About these data: all values are estimated by a machine-learned model of the named method and are neither calculated nor measured. Some random noise has been added.

Within ML-DFT-r2SCAN, the film-substrate work of separation (including relaxation, with the impurity remaining on the surface where it is more stable) for the Re (0001)/WO<sub>3</sub> (010) (monoclinic tungsten trioxide type) stack with Si at 0.59 monolayer coverage between the layers (remark: not checked against measurements) comes to about 0.8 J m-2.
Based on ML-DFT-HSE06, the interstitial detachment energy (cost of moving the added interstitial far from the cluster, all species neutral) for the vacancy-centred P3V cluster in diamond-cubic Ge (Fd3̄m, No. 227) with the Mn_i defect attached is estimated at 4.27 eV.
The binding energy (positive if they attract) (between neutral defects) obtained with ML-DFT-HSE06 for the F_i-Br_Si complex in diamond cubic Si is 2.5 eV.
What does ML-DFT-r2SCAN give for the relaxed interfacial work of separation of Cd (0001) in contact with B-terminated Ta<sub>2</sub>B (001) (CuAl2 type) across an interface containing 5.0 O atoms per square nanometre (remark: not checked against measurements)? 0.69 J m-2.
In this work, the interface segregation energy (referenced to the dopant inside the semiconductor, negative if the best interface site attracts it) for the Al-on-Si substitution where PdSn<sub>3</sub> (relaxed from COD 1536193) meets Si (001) (remark: an idealized interface) at the ML-DFT-r2SCAN level is -0.7 eV.
The ML-DFT-HSE06 number for the E_bind (neutral defects, isolated defects minus complex) of the C_O–Pd_Sr complex in antiferrodistortive TiSrO₃ is about 3.60 eV.
The interfacial segregation energy obtained with ML-DFT-r2SCAN for the Pd<sub>5</sub>In<sub>3</sub>/Ge (001) interface with Te on a host lattice site (remark: an idealized interface) is -2.6 eV.
Modelling a nearest-neighbor H_Si–Zr_Si pair in diamond cubic Si (Fd-3m, No. 227) with ML-DFT-HSE06, one finds that the binding energy (positive if they attract) (between neutral defects) is 3.07 eV.
The ML-DFT-r2SCAN prediction for the interfacial dopant segregation energy of interstitial Ag at the interface of Si (001) with an overlayer of Bi (remark: an idealized interface) is -1.6 eV.
Our ML-DFT-HSE06 estimate of the total cluster binding energy for a vacancy with three Ga and one Al on neighbouring lattice sites in α-Ge (remark: all defects neutral) is 2.3 eV.
If ML-DFT-HSE06 is used for the Re–Pd complex (ReSi–PdN) in orthorhombic Si<sub>2</sub>N<sub>2</sub>O (Cmc2<sub>1</sub>, No. 36), the resulting binding energy (positive if they attract) (between neutral defects) is 1.77 eV.
Property: pair binding energy for neutral defects (positive if bound); system: the Co<sub>i</sub>–C<sub>i</sub> complex in zinc-blende ZnSe (F-43m, cubic); ML-DFT-HSE06 value: 3.4 eV.
The binding energy (positive if they attract) (between neutral defects) that ML-DFT-HSE06 assigns to Mn on Si's site next to interstitial F in zinc-blende SiGe (F-43m, an ordered alloy) is 1.33 eV.
Note that the ML-DFT-HSE06 pair binding energy (neutral pair from neutral constituents, positive means attraction) for the niobium–zinc complex (Nb_i–Zn_i) in Ge is 1.21 eV.
Result for Br on Si's site next to Ni on Ge's site in zinc-blende SiGe (F-43m, an ordered alloy), ML-DFT-HSE06 level, association energy (positive if bound) for neutral defects: about 1.9 eV.
Turning to the (Sb_C + Hᵢ) complex in 4H-SiC, the ML-DFT-HSE06 pairing energy (isolated defects minus complex) for neutral defects amounts to 0.38 eV.
Modelling Cu on W's site next to interstitial F in 2H-WSe2 (P63/mmc) with ML-DFT-HSE06, one finds that the association energy (positive if bound) for neutral defects is 1.1 eV.
With the ML-DFT-r2SCAN functional, the segregation energy per dopant atom for Cl at an interstitial site in the interfacial region of K/SiGe (110) (remark: an idealized interface) works out to about -6.7 eV.
